orthorhombic FrSb5Cl13F13 (space group Cmc21, no. 36), Cs atom occupying a Cl lattice site (CsCl), Δμ at the growth limit of lowest defect ΔHf
functional: ML-r2SCAN with HSE06 band edges
remark: further charges may be stable
formation energy with Fermi level in mid gap: 1.34 eV